ML estimates for possibly hypothetical materials

The (10-1) surface of SrTiTeO5 (space group Pc) (from the bulk band edges) was studied in ML-DFT-r2SCAN, where its ionization energy equals 6.13 eV.
Within ML-HSE06 + SOC, ZnS0.5Te0.5/In0.25Al0.1875Ga0.5625Sb on In0.25Ga0.75As(001) (remark: this method failed a lab check) is found to have an electron barrier from the first layer into the second of -0.25 eV.
amorphous Si–B–N–H (51 at.% Si, 5 at.% B, 12 at.% N and 32 at.% H, 2.081 g/cm3) was studied in ML-r²SCAN+rVV10 (remark: a learned potential made the glass), where its formation energy equals -0.07 eV/atom.
Within ML-DFT-r2SCAN, Mo3Re on amorphous ZrO2 with 4.5 O/nm² between them (remark: a learned potential made the glass; this method failed a lab check) is found to have an effective work function of 4.28 eV.